Rough figures, taken from calculations and perturbed at random

Within approximate HSE06, an interstitial F atom in the first coordination shell of C on the O sublattice in m-HfO2 (remark: C_O–F_i(+5) can rearrange into a lower defect; C_O–F_i(+5) may not be converged; C_O–F_i can rearrange into a lower defect; the host may rearrange around C_O(+6); C_O(+6) may not be converged; F_i can rearrange into a lower defect) is found to have a binding energy (attraction positive) for C_O(+6) + F_i(-1) → C_O–F_i(+5) of 2 eV.

A nearest-neighbor pair of a F atom at an interstitial site and an Al_Si substitution in 4H-SiC (space group P63mc) was studied in approximate HSE06, where its binding energy with pair and constituents neutral equals 2.7 eV.